These calculated values have been blurred a little, so none is exact

At the approximate HSE06 level, the 1NN complex of Cl substituting for C with substitutional As on the Si site in 4H-SiC shows a E_B (neutral) of 1.97 eV.
According to approximate HSE06, the nearest-neighbour pair of the Al_Hf substitutional defect and Sc on the Hf sublattice in monoclinic HfO2 (remark: the host may rearrange around Al_Hf–Sc_Hf(0)) has a stabilization energy of the pair in Al_Hf(0) + Sc_Hf(0) → Al_Hf–Sc_Hf(0) of 1.51 eV.
According to approximate HSE06, a Ga_Hf substitution beside C in place of one O atom in HfZrO4 (Pc) (an ordered alloy) (remark: the host may rearrange around C_O(+4)) has a binding energy (positive if they attract) (Fermi level at mid-gap) of 2.7 eV.